Crystal	Symmetry	Functional	Remark	Result
amorphous magnesium boron oxide (Mg0.87B0.13O1.065)	-	ML-r2SCAN	a learned potential made the glass	static dielectric constant 9
tetragonal Sr2Cu3AgTeAs5	P-4m2, No. 115	ML-r2SCAN	-	bulk modulus 72 GPa
bismuth telluride monolayer in contact with lead(110)	-	ML-r²SCAN+rVV10	-	unrelaxed work of separation 0.5 J/m²
AuTi electrode on a-HfO2	-	ML-r2SCAN	a learned potential made the glass; this method failed a lab check	effective work function 3.7 eV